Machine-learning estimates, not calculations

{"compound": "trigonal Ni2In3(0001) with a tetragonal W2B(101) overlayer", "method": "ML-r²SCAN+rVV10", "work of separation [J/m²]": 3.02}
{"compound": "zinc-blende AlSb(110) with a tetragonal XeF2(101) overlayer", "method": "ML-r²SCAN+rVV10", "work of separation [J/m²]": 2.41}
{"compound": "rhombohedral RbLaS2(10-14) with a tetragonal PdHg(111) overlayer", "method": "ML-r²SCAN+rVV10", "remark": "this method failed a lab check: work of separation", "work of separation [J/m²]": 1.14}
{"compound": "rhombohedral RbLaS2(0001) with a hexagonal Hf2S(0001) overlayer", "method": "ML-r²SCAN+rVV10", "remark": "this method failed a lab check: work of separation", "work of separation [J/m²]": 0.45}
{"compound": "tetragonal La2O2Te(102) with a bcc Ta(110) overlayer", "method": "ML-r²SCAN+rVV10", "remark": "this method failed a lab check: work of separation", "work of separation [J/m²]": 1.19}
{"compound": "Pm-3m VRh3(111) on P-3m1 HfTe2(0001)", "method": "ML-r²SCAN+rVV10", "work of separation [J/m²]": 1.34}
{"compound": "tetragonal PtS(112) with a cubic LaRu2(111) overlayer", "method": "ML-r²SCAN+rVV10", "remark": "this method failed a lab check: work of separation", "work of separation [J/m²]": 3}
{"compound": "perovskite LaLuO3(001) with a tetragonal CdAs2(100) overlayer", "method": "ML-r²SCAN+rVV10", "work of separation [J/m²]": 0.68}
{"compound": "cubic LaS(100) with a cubic ErSb(100) overlayer", "method": "ML-r²SCAN+rVV10", "work of separation [J/m²]": 1.52}
{"compound": "orthorhombic CuTe(001) with a cubic ScAl3(110) overlayer", "method": "ML-r²SCAN+rVV10", "work of separation [J/m²]": 1.08}
{"compound": "cubic HfC(100) with an orthorhombic TiSi(110) overlayer", "method": "ML-r²SCAN+rVV10", "work of separation [J/m²]": 2.2}
{"compound": "cubic YMg(100) with a tetragonal NbP(001) overlayer", "method": "ML-r²SCAN+rVV10", "work of separation [J/m²]": 3.07}
{"compound": "trigonal BaMg2Bi2(0001) with a fcc Al(100) overlayer", "method": "ML-r²SCAN+rVV10", "remark": "this method failed a lab check: work of separation", "work of separation [J/m²]": 0.85}
{"compound": "orthorhombic SrSnO3(010) with a cubic CuI(100) overlayer", "method": "ML-r²SCAN+rVV10", "work of separation [J/m²]": 0.82}
{"compound": "Fm-3m YSe(100) on P-3m1 Sc2C(0001)", "method": "ML-r²SCAN+rVV10", "work of separation [J/m²]": 1.47}
{"compound": "hexagonal Hf5Si3(10-10) with a rutile IrO2(100) overlayer", "method": "ML-r²SCAN+rVV10", "work of separation [J/m²]": 5.96}
{"compound": "rhombohedral RbLaSe2(0001) with a cubic CoSi2(111) overlayer", "method": "ML-r²SCAN+rVV10", "remark": "this method failed a lab check: work of separation", "work of separation [J/m²]": 0.41}
{"compound": "cubic BaZrO3(100) with a cubic SiC2N4(100) overlayer", "method": "ML-r²SCAN+rVV10", "work of separation [J/m²]": 1.09}
{"compound": "P63/mmc Ti(10-10) on P-3m1 Ag2F(10-10)", "method": "ML-r²SCAN+rVV10", "work of separation [J/m²]": 3.9}
{"compound": "hexagonal SrPd5(0001) with a hexagonal ZrB2(10-11) overlayer", "method": "ML-r²SCAN+rVV10", "work of separation [J/m²]": 4.02}
{"compound": "Fm-3m NbN(100) on Im-3m Li(110)", "method": "ML-r²SCAN+rVV10", "work of separation [J/m²]": 1.7}
{"compound": "P63/mmc AuSn(10-10) on I-42d AgAlSe2(110)", "method": "ML-r²SCAN+rVV10", "remark": "this method failed a lab check: work of separation", "work of separation [J/m²]": 0.88}
{"compound": "cubic GeTe(100) with a cubic MgSe(100) overlayer", "method": "ML-r²SCAN+rVV10", "work of separation [J/m²]": 0.28}
{"compound": "orthorhombic BaGeO3(001) with an orthorhombic BaPdS2(010) overlayer", "method": "ML-r²SCAN+rVV10", "work of separation [J/m²]": 0.79}